Estimated by a model fitted to DFT

Within ML-estimated HSE06, the C_O-Si_Ge complex in rutile GeO2 is found to have an energy gain upon C_O(+2) + Si_Ge(0) → C_O–Si_Ge(+2) of 0.39 eV.
One O atom in place of a host As atom and the Nb-on-Ga substitution side by side in zinc-blende GaAs was studied in surrogate HSE06, where its pair binding energy (Nb_Ga(0) + O_As(-1) → Nb_Ga–O_As(-1)) equals 0.89 eV.
Within ML-HSE06, a Mn atom at an interstitial site beside I replacing a N atom in h-BN (P63/mmc) is found to have a binding energy with pair and constituents neutral of 0.99 eV.
Within estimated HSE06, the Be_Sc-V_O complex in bixbyite Sc2O3 is found to have a binding energy (positive if they attract) (Be_Sc(0) + v_O(+2) → Be_Sc–v_O(+2)) of 1.25 eV.
Within ML-estimated HSE06, the Li_i defect in the first coordination shell of an extra N atom between lattice sites in diamond-cubic Ge (Fd-3m) is found to have an energy lowering upon pairing, Li_i(+1) + N_i(0) → Li_i–N_i(+1) of 0.59 eV.
Mn at an In site paired with the P vacancy in zinc-blende InP (F-43m) was studied in ML-predicted HSE06, where its E_B (neutral) equals 1.56 eV.
Within ML-HSE06, Hf on W's site next to Ti on W's site in 2H-WS2 is found to have a pair binding energy (Hf_W(-2) + Ti_W(-1) → Hf_W–Ti_W(-3)) of -0.87 eV.
The K_Ga-Ti_Ga complex in beta-Ga2O3 (C2/m) was studied in ML-HSE06, where its complex binding energy for total charge -1 equals 1.16 eV.
B on Hf's site next to Lu on Hf's site in HfO2 (Pca21) was studied in surrogate HSE06, where its defect-pair binding energy for B_Hf(+1) + Lu_Hf(0) → B_Hf–Lu_Hf(+1) equals 1.22 eV.
Within ML-predicted HSE06, a complex of As at a Te site and a P atom occupying a Te site in zinc-blende CdTe (F-43m) is found to have a binding energy (attraction positive) for As_Te(-1) + P_Te(-1) → As_Te–P_Te(-2) of -0.16 eV.
A complex of one Sn atom in place of a host Al atom and substitutional K on the Al site at nearest-neighbour separation in wurtzite AlN (P63mc) was studied in ML-HSE06, where its binding energy (Fermi level at mid-gap) equals 1.04 eV.
Within ML-predicted HSE06, a complex of an interstitial Cl atom and an extra H atom between lattice sites at nearest-neighbour separation in silicon is found to have a binding energy with the Fermi level at the valence band's top of 0.13 eV.
Within surrogate HSE06, H at an interstitial site and a single Sc atom replacing Si on neighbouring sites in 4H-SiC is found to have a binding energy (positive if they attract) (between neutral defects) of 3.55 eV.
Within estimated HSE06, S in place of one As atom beside substitutional Mn on the Al sublattice in zinc-blende AlAs is found to have a binding energy (positive if they attract) (between neutral defects) of 2.03 eV.
The B_Si-Nb_Si pair in α-quartz SiO2 was studied in surrogate HSE06, where its complex binding energy, B_Si(-1) + Nb_Si(-1) → B_Si–Nb_Si(-2) equals -0.49 eV.
Within surrogate HSE06, the Mg_Al-P_Al pair in θ-Al2O3 is found to have a reaction energy gain for Mg_Al(-1) + P_Al(+2) → Mg_Al–P_Al(+1) of 1.19 eV.
The nearest-neighbour pair of B substituting for Mg and the Be_i defect in MgO (Fm-3m) was studied in ML-estimated HSE06, where its reaction energy gain for B_Mg(+1) + Be_i(0) → B_Mg–Be_i(+1) equals 3.53 eV.
Within ML-estimated HSE06, Ca occupying one Ge site adjacent to the F interstitial in zinc-blende SiGe (an ordered alloy) is found to have a binding energy (positive if they attract) (between neutral defects) of 1.72 eV.
S on O's site next to Ta on Zn's site in zincite (ZnO) was studied in ML-estimated HSE06, where its equilibrium binding energy at mid-gap equals -0.15 eV.
Within ML-HSE06, the nearest-neighbour pair of substitutional Zr on the Ti site and Mg occupying one Ti site in anatase TiO2 is found to have a reaction energy gain for Mg_Ti(0) + Zr_Ti(0) → Mg_Ti–Zr_Ti(0) of 0.06 eV.
A complex of Ge at a Zr site and substitutional Zn on the Zr sublattice in m-ZrO2 was studied in ML-predicted HSE06, where its fixed-charge binding energy (q = -2) equals 0.34 eV.
Within ML-HSE06, a complex of substitutional Ni on the Hf site and Y substituting for Hf at nearest-neighbour separation in hafnon (HfSiO4) is found to have a fixed-charge binding energy (q = -2) of -0.14 eV.
The Ge_Ca-Nb_Ca pair in fluorite CaF2 was studied in ML-predicted HSE06, where its neutral-state association energy equals 0.92 eV.
Within ML-estimated HSE06, Al substituting for Sn next to a Cu_i interstitial in rutile SnO2 (P42/mnm) is found to have a binding energy (positive if they attract) (Fermi level at the valence band's top) of 0.94 eV.
A vanadium interstitial defect paired with O-site N in antiferrodistortive SrTiO$_{3}$ was studied in estimated HSE06, where its binding energy (energy released on pairing) for neutral defects equals 1.89 eV.
Within surrogate HSE06, the Ca_In-Si_In pair in bixbyite In2O3 (Ia-3) is found to have a binding energy at E_F = the host's own trapped hole's level of 0.77 eV.
Within ML-HSE06, P on Si's site next to Se on O's site in zircon, ZrSiO4 is found to have a fixed-charge binding energy for P_Si(-1) + Se_O(0) → P_Si–Se_O(-1) of 0.87 eV.
Within surrogate HSE06, an extra, interstitial N atom paired with an extra, interstitial N atom in zinc-blende GaSb (F-43m) is found to have a pair binding energy at total charge 0 of 1.76 eV.
Within surrogate HSE06, the Be-on-Zr substitution directly beside the Hf monovacancy in HfZrO4 (Pc) (an ordered alloy) is found to have a binding energy (positive if they attract) (Be_Zr(-2) + v_Hf(-1) → Be_Zr–v_Hf(-3)) of 0.63 eV.
Zn replacing a B atom beside Ge substituting for B in cubic BAs (F-43m) was studied in ML-predicted HSE06, where its E_B (neutral) equals 2.18 eV.
Within estimated HSE06, a nearest-neighbor pair of W replacing a Ga atom and substitutional Na on the Ga sublattice in wurtzite GaN is found to have a complex binding energy with E_F at the valence band's top of 1.14 eV.
The Ca_Si-Sr_Si complex in orthorhombic Si2N2O was studied in estimated HSE06, where its stabilization energy of the pair in Ca_Si(-1) + Sr_Si(0) → Ca_Si–Sr_Si(-1) equals 1.61 eV.